ML-HSE06 predicts that NaMo₂O₄ (space group P1̄) has a predicted E_gap of 1.11 eV.
ML-r2SCAN+rVV10 gives 1L PdSe₂ on a Sc(101̄0) electrode an unrelaxed separation energy per unit area of 6.50 J/m2.
ML-HSE06 gives In on Cd's site in Cd2ZnTe3 (space group Cc) (remark: further charges may be stable) a (0/+1) defect level above the top of the valence band of 1.75 eV.
ML-HSE06 + spin-orbit coupling predicts that AlAs/Al0.75Ga0.25As0.25Sb0.75 on AlSb(001) (remark: this method failed a lab check) has a valence band lineup (first layer measured from the second layer) of -0.39 eV.
ML-r2SCAN predicts that amorphous indium-germanium-tellurium-sulfur (20 at.% In, 35 at.% Ge, 24 at.% Te and 21 at.% S) (remark: a learned potential made the glass) has a static dielectric constant of 28.8.
ML-r2SCAN gives HfO₂ covered by Ni₃Ag (remark: a learned potential made the glass) an unrelaxed interfacial separation energy per unit area of 1.10 J/m2.
ML-r2SCAN predicts that the a-SiO₂/a-HfO₂ interface with Mo–Ge oxide interlayer (cation ratio 75:25) (remark: a learned potential made the glass; this method failed a lab check; the HfO2 is largely crystalline) has a ΔVth of -0.200 V.
an ML model of a dielectric-dependent hybrid + spin-orbit coupling gives CaSn0.5Ti0.5O3/AgSbO3 on SrTiO3(001) (remark: this method failed a lab check) a conduction band lineup (second layer measured from the first layer) of -3.24 eV.
an ML model of a learned potential predicts that amorphous As93La7 oxynitride with 12% N has a mass density of 4.00 g/cm³.
ML-r2SCAN predicts that Pd₆Ga₂Sb (space group P6̄2m) has an intrinsic resistivity at 300 K of 15.5 uOhm cm.
ML-r2SCAN+rVV10 gives amorphous germanium-tellurium-selenium (17 at.% Ge, 60 at.% Te and 23 at.% Se) (remark: a learned potential made the glass) an energy of formation ΔEf of 0.01 eV atom⁻¹.
ML-r2SCAN predicts that the (001) surface of Ca2ZrHfN4 (space group P4/nmm) has a γ_surf of 0.86 J/m2.